ML estimates for known or invented materials (not simulated directly).

1. CaY2BeO5 (Pna21): ML-r²SCAN formation enthalpy -3.5 eV per atom
2. As2Ba3BrI2Pu (P4/mmm, no. 123): ML-r2SCAN+rVV10 Drude plasma energy ħΩ_p 0.8 eV
3. Ba3Lu2WO9 (P-3m1): ML-r²SCAN hole effective mass 2.0 m_0
4. Ag2AlMgTe4 (I-4, no. 82): ML-HSE06 predicted E_g 0.0 eV